Output of a DFT surrogate:

Task: estimate the ML-r2SCAN result for Er2Pt3B6 (space group Cmmm).
Answer: elastic modulus c12 129 GPa

Task: estimate the ML-r2SCAN result for Ta3MnCr8 (space group R3m).
Answer: elastic modulus c12 185 GPa

Q: What does ML-r2SCAN give for Sc6FeTe6Rh2W (space group Amm2)?
A: The elastic modulus c12 is 55 GPa.

Q: What does ML-r²SCAN+rVV10 give for Pt6Mg2ON (space group Fm-3m)?
A: The elastic modulus c12 is 176 GPa.